## Ti$_{3}$Ge(100)/Ge$_{2}$Sb$_{2}$Te$_{5}$(0001)
ML-r²SCAN+rVV10 with HSE06 band edges results
remark: this method failed a lab check
electron barrier: 0.12 eV

## Ta$_{2}$Se$_{3}$(10-1)/In$_{4}$Te$_{3}$(010)
ML-r²SCAN+rVV10 with HSE06 band edges results
remark: this method failed a lab check
electron barrier: 0.42 eV

## Ta$_{2}$B(001)/WS$_{2}$(0001)
ML-r²SCAN+rVV10 with HSE06 band edges results
remark: this method failed a lab check
electron barrier: 0.67 eV

## YPd$_{3}$(110)/ZnAl$_{2}$Te$_{4}$(100)
ML-r²SCAN+rVV10 with HSE06 band edges results
remark: this method failed a lab check
electron barrier: 1.52 eV

## Tc(10-10)/hexagonal MoTe$_{2}$(0001)
ML-r²SCAN+rVV10 with HSE06 band edges results
remark: this method failed a lab check
electron barrier: 0.45 eV

## Cr(111)/orthorhombic BiVO$_{4}$(010)
ML-r²SCAN+rVV10 with HSE06 band edges results
remark: this method failed a lab check
electron barrier: 0.40 eV

## Rh(110)/AlGaAs$_{2}$(112) [zincblende (110)]
ML-r²SCAN+rVV10 with HSE06 band edges results
remark: this method failed a lab check
electron barrier: 0.95 eV

## PtSi(101)/ZnSiAs$_{2}$(100)
ML-r²SCAN+rVV10 with HSE06 band edges results
remark: this method failed a lab check
electron barrier: 1.27 eV

## Ti$_{3}$SiC$_{2}$(0001)/GeS(100)
ML-r²SCAN+rVV10 with HSE06 band edges results
remark: this method failed a lab check
electron barrier: 0.48 eV

## Al(100)/GaPO$_{4}$(0001)
ML-r²SCAN+rVV10 with HSE06 band edges results
remark: this method failed a lab check
electron barrier: 1.58 eV

## Al(111)/BiAlO$_{3}$(11-20)
ML-r²SCAN+rVV10 with HSE06 band edges results
remark: this method failed a lab check
electron barrier: 0.59 eV

## PtSi(100)/SrAu$_{2}$O$_{4}$(110)
ML-r²SCAN+rVV10 with HSE06 band edges results
remark: this method failed a lab check
electron barrier: 1.20 eV

## Ir(111)/InSe(0001) [P-6m2]
ML-r²SCAN+rVV10 with HSE06 band edges results
remark: this method failed a lab check
electron barrier: 0.05 eV

## R-3m MoB2(10-14) on R-3m Bi2Se3(0001)
ML-r²SCAN+rVV10 with HSE06 band edges results
remark: this method failed a lab check
electron barrier: -0.76 eV

## NbC(100)/Na$_{2}$Te(110)
ML-r²SCAN+rVV10 with HSE06 band edges results
remark: this method failed a lab check
electron barrier: 0.91 eV

## P42/mnm RuO2(110) on F-43m CdTe(110)
ML-r²SCAN+rVV10 with HSE06 band edges results
remark: this method failed a lab check
electron barrier: 0.64 eV